Estimates, from a fitted model

For each compound: ML-estimated bulk modulus B [gigapascals]; ML-estimated Young modulus [GPa]
VCa2BrO4: 60, 73
V2TiO7 (Pa-3): 55, 93
Dy2Zr2O7: 169, 232
Ba1.61CoCu2O2S2Sr0.39 (I4/mmm): 73, 96
Al3Ho4B4As3O24: 144, 186
Fe4NaZr12: 95, 91
MnH4RbF4: 28.5, 35.5
TiCuSi3O9: 103, 141
Ba2ScZn2S2O2: 71, 106
Cr2MgNa8Cl8O15: 22.6, 28.2
Sr2Cr(BO3)2Br: 77, 96
TiFe4O6: 149, 140
Ba2KSiO6: 65, 72
La0.6Gd0.4H1.9: 68, 100
Pb2SeO4F2: 45.1, 43.0
Ga6Eu: 55, 76